Estimates, from a fitted model

entry: CdC4.8Ga0.2NH3Br2Cl2 | ML-estimated volume per atom | 16.9 Å³ per atom

entry: Nd2SnPt2 | ML-estimated volume per atom | 23 Å³ per atom